Estimates for ideal, clean interfaces

Task: estimate the estimated r2SCAN+rVV10 result for Fm-3m Pd(100) on F-43m LiAlGe(110) (remark: this method failed a lab check: work of separation).
Answer: interfacial work of separation 3.62 J m-2

Task: estimate the estimated r2SCAN+rVV10 result for cubic YH$_{2}$(110) deposited on orthorhombic NbB(001).
Answer: interfacial work of separation 2.19 J m-2

Q: What does estimated r2SCAN+rVV10 give for I4/mcm Ta2Ni(101) on Im-3m Ta(110)?
A: The interfacial work of separation is 4.77 J m-2.

Q: What does estimated r2SCAN+rVV10 give for Fd-3m C(100) on P42/nmc HfO2(100)?
A: The interfacial work of separation is 1.35 J m-2.

Q: What does estimated r2SCAN+rVV10 give for face-centered cubic Pt(100) deposited on orthorhombic Ca$_{2}$Sn(001) (remark: this method failed a lab check: work of separation)?
A: The interfacial work of separation is 3.3 J m-2.

Task: estimate the estimated r2SCAN+rVV10 result for monoclinic Al$_{2}$O$_{3}$(100) deposited on SnSe(100) (Pnma).
Answer: interfacial work of separation 0.33 J m-2

Task: estimate the estimated r2SCAN+rVV10 result for inverse perovskite Ti$_{3}$AlN(110) deposited on orthorhombic ScAlO$_{3}$(001) (remark: this method failed a lab check: work of separation).
Answer: interfacial work of separation 2.68 J m-2

Task: estimate the estimated r2SCAN+rVV10 result for hexagonal Ru(0001) deposited on trigonal Hf$_{2}$N$_{2}$S(0001) (remark: this method failed a lab check: work of separation).
Answer: interfacial work of separation 2.65 J m-2